Machine-learning estimates for materials that may not exist (not first-principles results):

[ML-r²SCAN+rVV10] GaVO4 (I-4): E_form = -2.3 eV per atom
[an ML model of a dielectric-dependent hybrid + SOC] β-Al1.25In0.5Ga0.25O3/β-Al1.5Ga0.5O3 on β-Al0.25Ga1.75O3(001) (remark: this method failed a lab check): valence band discontinuity ΔEv (positive if higher in β-Al₁.₂₅In₀.₅Ga₀.₂₅O₃) = 0.3 eV
[ML-DFT (r2SCAN)] Au₂Al₁₃ (P3̄m1): K0 = 100 GPa
[ML-DFT (r2SCAN)] Ni₈Pd (P4̄3m): plasma frequency = 6.1 eV